Output of a DFT surrogate for possibly hypothetical materials:

At the ML-r2SCAN+rVV10 level, bilayer Ta2PtSe6 (remark: this method failed a lab check) shows an energy per unit area required to separate the layers of 0.343 J/m2.